Rough figures, taken from calculations and perturbed at random.

Turning to substitutional P on Si site 1 (2 Ti, 1 Ge and 3 Si neighbors) in plane 1 of the amorphous Ti₀.₅₀(Si,Ge)0.50/Si₀.₅Ge₀.₅ interface (sample 4), the approximate r2SCAN (Ansatz, unrelaxed, k points: 2) change in n-type Schottky barrier height amounts to -0.14 eV.
Density functional theory with approximate r2SCAN (VASP, relaxed) puts the change in n-type Schottky barrier height for Se for Si in the film (site 2, with 5 Ti, 2 Ge and 1 Si as neighbours) at a contact of amorphous Ti0.50(Si,Ge)0.50 on Si0.5Ge0.5, sample 22 at about 0.15 eV.
Approximate HSE06 (VASP, unrelaxed) predicts the change in n-type Schottky barrier height for the In dopant occupying Si site 22 in the amorphous Ti₀.₅₀Si₀.₅₀ contact film on Si (wide sample 4, neighboring atoms: 8 Ti and 2 Si) to be about -0.09 eV.
As for the selenium dopant replacing silicon at site 1 of atomic plane 1 (coordinated by 4 Si) at the interface between silicon and amorphous Ti₀.₅₀Si₀.₅₀, sample 20, the change in n-type Schottky barrier height with approximate r2SCAN (VASP, relaxed) comes out at -0.33 eV.
The approximate r2SCAN (VASP, relaxed) result for the change in n-type Schottky barrier height of the gallium dopant replacing silicon at site 2 of atomic plane 5 (coordinated by 4 Si) at the interface between silicon and amorphous Ti₀.₅₀Si₀.₅₀, sample 1 is 0.9 eV.
The change in n-type Schottky barrier height obtained with approximate r2SCAN (VASP, relaxed, spin orbit: False) for In substituting for Si in atomic plane 5 of the interface between amorphous Ni₀.₅₀(Si,Ge)0.50 and Si₀.₅Ge₀.₅ (site 1, coordinated by 2 Ge and 2 Si, sample 3) is about 0.5 eV.
With exchange and correlation described by approximate HSE06 with spin–orbit coupling, the change in n-type Schottky barrier height for Sb in a void of the film (site 1, with 4 Ti and 5 Si as neighbours) at a contact of amorphous Ti0.50Si0.50 on Si, sample 23 is about -0.01 eV.
Approximate HSE06 with spin–orbit coupling predicts the change in n-type Schottky barrier height for Al for Si in plane 1 (site 2, with 1 Ti, 2 Ge and 2 Si as neighbours) at a contact of amorphous Ti0.33(Si,Ge)0.67 on Si0.5Ge0.5, sample 2 to be 0.21 eV.
Approximate r2SCAN (VASP, relaxed) predicts the change in n-type Schottky barrier height for sample 21 of the Si/amorphous Ti₀.₅₀Si₀.₅₀ junction with Si replaced by Se at site 10 of the film (neighbour shell of 7 Ti and 2 Si) to be about 0.1 eV.
